{"compound": "Ta2B2C", "space_group": "R-3m", "system": "neutral vacancy on the C sublattice (VC), at the C-rich extreme", "method": "ML-DFT (r2SCAN)", "formation enthalpy [eV]": 0.35}
{"compound": "Cu2CdSiTe2S2", "space_group": "C2", "method": "ML-hybrid DFT (HSE06)", "estimated band gap [eV]": 1.69}
{"compound": "a-SiO2/(In,Sc)Ox/a-HfO2 (In:Sc = 50:50 in the interlayer)", "method": "ML-DFT (r2SCAN)", "remark": "a learned potential made the glass; this method failed a lab check; the HfO2 is largely crystalline", "Vth change [V]": -0.121}
{"compound": "ZrTa2Ga", "space_group": "Cmcm", "method": "ML-DFT (r2SCAN)", "incompressibility [GPa]": 153}